Formula & Space group & System & Theory & Result \\
\hline
monoclinic KGaP2Se7 & C2, no. 5 & - & ML-DFT-HSE06 & predicted bandgap energy 2.23 eV \\
triclinic NiBa4O5 (nickel barium oxide) & P-1, no. 2 & (001) face & ML-r2SCAN+U & VBM depth below vacuum 2.94 eV \\
trigonal Co3NiSb4 (cobalt nickel antimonide) & P-3m1, no. 164 & - & ML-DFT-r2SCAN & compression modulus 125 GPa \\
monoclinic KHC3O2 & P2_1/c, no. 14 & - & ML-DFT-HSE06 & formation energy -0.76 eV atom⁻¹ \\